1. Cu3NbTe4 in P-43m, interstitial Cu: ML-hybrid DFT (HSE06) (remark: further charges may be stable) (0/-) thermodynamic transition level above the valence band edge 1.52 eV
2. Ra4AlNbO8 in P21/c, W on Nb's site: ML-r2SCAN with HSE06 band edges (remark: further charges may be stable) (0/-) thermodynamic transition level above the valence band edge 4.17 eV
3. LiTaNbAgO6 in Pm, O vacancy: ML-r2SCAN with HSE06 band edges (remark: further charges may be stable) (0/-) thermodynamic transition level above the valence band edge 3.09 eV
4. MgZn3TeS3 in Cmc21, Zn on Mg's site: ML-r2SCAN+rVV10 with HSE06 band edges (remark: further charges may be stable) (0/-) thermodynamic transition level above the valence band edge 3.09 eV
5. C₂H₅O₅P in Pc, point defect V(C): ML-hybrid DFT (HSE06) (remark: further charges may be stable) (0/-) thermodynamic transition level above the valence band edge 4.56 eV
6. WTe₂ in P6₃/mmc, point defect Te(W): ML-DD-RSH-CAM (remark: further charges may be stable) (0/-) thermodynamic transition level above the valence band edge 0.81 eV
7. CaAl4O7 in C2/c, N on O's site: ML-hybrid DFT (HSE06) (remark: further charges may be stable) (0/-) thermodynamic transition level above the valence band edge 2.32 eV
8. ordered HgGeAs₀.₅P₁.₅ in C2, point defect Li(Hg): ML-hybrid DFT (HSE06) (remark: further charges may be stable) (0/-) thermodynamic transition level above the valence band edge 0.00 eV
9. BaGeO₃ in C2/c, point defect Sc(Ge): ML-hybrid DFT (HSE06) (remark: further charges may be stable) (0/-) thermodynamic transition level above the valence band edge 1.45 eV
10. K₂NaMgPaMn₃Te₈ in Cc, point defect V(K): ML-hybrid DFT (HSE06) (remark: further charges may be stable) (0/-) thermodynamic transition level above the valence band edge 0.21 eV
11. Nd₃AsTe₃ in R3c, point defect Si(As): ML-r2SCAN+rVV10 with HSE06 band edges (remark: further charges may be stable; 4f levels left out) (0/-) thermodynamic transition level above the valence band edge 0.20 eV
12. Mg3S4 in P-3m1, Mg vacancy: ML-DD-RSH-CAM (remark: further charges may be stable) (0/-) thermodynamic transition level above the valence band edge 0.95 eV